# Machine-learning estimates

MnTiSiO5 (P-1, triclinic) | ML-r2SCAN+U (remark: without LO-TO splitting) | highest zone-center phonon 1003 cm⁻¹
ReNiGaAl2Si (C2, monoclinic) | ML-HSEsol (remark: without LO-TO splitting) | highest zone-center phonon 454 cm⁻¹
Y3Mg4TaCd3Co4 (R-3m, rhombohedral) | ML-r²SCAN (remark: without LO-TO splitting) | highest zone-center phonon 304 cm⁻¹
NaTl5PbI6Br4 (C2/m) | ML-r2SCAN+rVV10 (remark: without LO-TO splitting) | highest zone-center phonon 150 cm⁻¹
SnIn2ZnS5 (I4/mcm, tetragonal) | ML-r²SCAN (remark: without LO-TO splitting) | highest zone-center phonon 354 cm⁻¹
BaBi2Te4 (Pnma, orthorhombic) | ML-r2SCAN+rVV10 (remark: without LO-TO splitting) | highest zone-center phonon 146 cm⁻¹
K2Ba2Te3 (R-3m, rhombohedral) | ML-r2SCAN+rVV10 (remark: without LO-TO splitting) | highest zone-center phonon 129 cm⁻¹
Ca2Ga2O5 (Ima2, orthorhombic) | ML-r²SCAN (remark: without LO-TO splitting) | highest zone-center phonon 749 cm⁻¹
MgMoF6 (P-31c, trigonal) | ML-r2SCAN+U (remark: without LO-TO splitting) | highest zone-center phonon 662 cm⁻¹
BaY4Si3O13 (P6_3, hexagonal) | ML-r2SCAN+U (remark: without LO-TO splitting) | highest zone-center phonon 1037 cm⁻¹
Gd8W9Te3O48 (R3) | ML-HSE06 (remark: without LO-TO splitting) | highest zone-center phonon 1005 cm⁻¹
barium orthostannate (Ba2SnO4) (I4_1/acd, tetragonal) | ML-r²SCAN (remark: without LO-TO splitting) | highest zone-center phonon 653 cm⁻¹
W3ZrSe4S4 (P3m1, trigonal) | ML-r2SCAN+rVV10 (remark: without LO-TO splitting) | highest zone-center phonon 416 cm⁻¹
NiInSb (F-43m, cubic) | ML-r²SCAN (remark: without LO-TO splitting) | highest zone-center phonon 181 cm⁻¹
SrPd2Si2 (P6_3mc, hexagonal) | ML-r²SCAN (remark: without LO-TO splitting) | highest zone-center phonon 355 cm⁻¹
U2PtN2 (I4/mmm, tetragonal) | ML-r²SCAN (remark: without LO-TO splitting) | highest zone-center phonon 556 cm⁻¹
NaMoO2(VO4) (P2_1/c, monoclinic) | ML-r²SCAN (remark: without LO-TO splitting) | highest zone-center phonon 1037 cm⁻¹
K3AsF6 (P2_1/c, monoclinic) | ML-r2SCAN+U (remark: without LO-TO splitting) | highest zone-center phonon 489 cm⁻¹
Ba2SnTe4 (P21/c) | ML-r2SCAN+rVV10 (remark: without LO-TO splitting) | highest zone-center phonon 190 cm⁻¹
NbSe4 (C2/c) | ML-r2SCAN+rVV10 (remark: without LO-TO splitting) | highest zone-center phonon 320 cm⁻¹
Cd2ZnTe3 (Cc) | ML-r2SCAN+rVV10 (remark: without LO-TO splitting) | highest zone-center phonon 176 cm⁻¹
CaZn2O3 (P1, triclinic) | ML-r2SCANh (remark: without LO-TO splitting) | highest zone-center phonon 605 cm⁻¹
VFe6Sb6 (P6/mmm) | ML-r²SCAN (remark: without LO-TO splitting) | highest zone-center phonon 271 cm⁻¹
Y2AlSiO5N (P1, triclinic) | ML-HSE06 (remark: without LO-TO splitting) | highest zone-center phonon 973 cm⁻¹